Approximate values: calculated results with some random noise added.

Method: approximate r2SCAN meta-GGA; property: GB segregation energy at the energetically preferred site; structure: a solid solution of strontium in ruthenium at a temperature of 400 K; value: -2.54 eV.
Based on approximate r2SCAN meta-GGA, the GB segregation energy at the energetically preferred site for a solid solution of boron in titanium at a temperature of 800 K is estimated at -0.85 eV.
For a system consisting of Ta in Rh at 550 K, the approximate r2SCAN meta-GGA GB segregation energy at the energetically preferred site is -0.4 eV.
We report the approximate r2SCAN meta-GGA GB segregation energy at the energetically preferred site for Re in Rh at 500 K as -0.4 eV.
The GB segregation energy at the energetically preferred site for a solid solution of magnesium in gold at a temperature of 900 K, according to approximate r2SCAN meta-GGA, is about 0.2 eV.
This section concerns Al in Mo at 650 K, whose GB segregation energy at the energetically preferred site in approximate r2SCAN meta-GGA is -0.48 eV.
Result for a solid solution of oxygen in copper at a temperature of 600 K, approximate r2SCAN meta-GGA level, GB segregation energy at the energetically preferred site: about -0.8 eV.
As for a solid solution of thallium in aluminum at a temperature of 450 K, the GB segregation energy at the energetically preferred site with approximate r2SCAN meta-GGA comes out at -1.07 eV.
Applied to Ru dissolved in Co (hcp) at 450 K, approximate r2SCAN meta-GGA gives the GB segregation energy at the energetically preferred site as -0.26 eV.
Approximate r2SCAN meta-GGA GB segregation energy at the energetically preferred site for Ni in Pt at 400 K: -0.44 eV.
The approximate r2SCAN meta-GGA value of the GB segregation energy at the energetically preferred site for a solid solution of tungsten in palladium at a temperature of 600 K is -0.27 eV.
Checked the approximate r2SCAN meta-GGA GB segregation energy at the energetically preferred site for a solid solution of vanadium in silver at a temperature of 600 K and got -0.08 eV.
The approximate r2SCAN meta-GGA prediction for the GB segregation energy at the energetically preferred site of Cd in Au at 850 K is -0.05 eV.
For F in Ru at 650 K, we find the approximate r2SCAN meta-GGA GB segregation energy at the energetically preferred site to be -2.0 eV.
[approximate r2SCAN meta-GGA] The GB segregation energy at the energetically preferred site for a solid solution of chromium in tungsten at a temperature of 500 K is about -0.95 eV.
According to approximate r2SCAN meta-GGA, the GB segregation energy at the energetically preferred site for a solid solution of rhenium in gold at a temperature of 400 K equals -0.08 eV.
Method: approximate r2SCAN meta-GGA; property: GB segregation energy at the energetically preferred site; structure: a solid solution of iron in molybdenum at a temperature of 800 K; value: about -0.6 eV.
